Compound	Theory	Remark	Estimated Tauc-plot optical bandgap [eV]
amorphous Sb43S28Se29	ML-r2SCAN with HSE06's shift	a learned potential made the glass; this method failed a lab check	1.4